A fitted model's guesses for real and hypothetical materials.

| Formula | Space group | System | Functional | Remark | Result |
|---|---|---|---|---|---|
| tetragonal Cs₄VSe₄ | I4₁/acd | - | ML-r2SCAN meta-GGA | - | bulk modulus 15.6 GPa |
| tetragonal CoTh₅Se₄ | I4/m | (310) surface | ML-r2SCAN meta-GGA | - | γ_surf 0.82 J/m² |
| orthorhombic SrZr₂O₅ | Pna2₁ | - | ML-r2SCAN meta-GGA | - | ΔHf -3.61 eV atom⁻¹ |
| YIr/In₂AsP(001) metal-semiconductor junction | - | - | ML-r2SCAN meta-GGA | - | interface energy -0.48 J/m² |
| cubic Zr₄P₃ | I4̄3d | - | ML-r²SCAN+rVV10 | - | bulk modulus 150 GPa |
| Fm3̄m LiBr(100) on Fm3̄m HfO₂(111) | - | - | ML-r²SCAN+rVV10 with HSE06 band edges | - | valence band offset Ev(LiBr) − Ev(HfO₂) 0.88 eV |
| trigonal Ni₂Ag₂Si | P3m1 | - | ML-r2SCAN meta-GGA | - | electrical resistivity at 300 K 7.6 uOhm cm |
| monoclinic MgIrGa₂ | P2₁/c | - | ML-GW (G₀W₀@r²SCAN) | - | predicted E_gap 0.68 eV |
| crystalline NbAlC₂/a-Al₂O₃ stack | - | - | ML-r2SCAN meta-GGA | a learned potential made the glass | unrelaxed interfacial separation energy per unit area 2.40 J/m² |
| Ti2AlC on ZnS(110) | - | - | ML-r²SCAN with HSE06 band edges | this method failed a lab check | Ec − EF at the interface 1.03 eV |
| IrO₂/Si(110) metal-semiconductor junction, with Au segregated at the interface | - | - | ML-r2SCAN meta-GGA | - | interface energy -5.14 J/m² |
| cubic WCu₃ | Fm3̄m | - | ML-r2SCAN meta-GGA | - | electrical resistivity at 300 K 10.6 uOhm cm |